Estimates from a network trained on simulations for materials that may not exist (not simulated directly):

Compound, Symmetry, Functional, Formation energy per atom [eV per atom]
Ca3 Ge6 Pt5 Rh4, "P3, no. 143", ML-r²SCAN, -0.79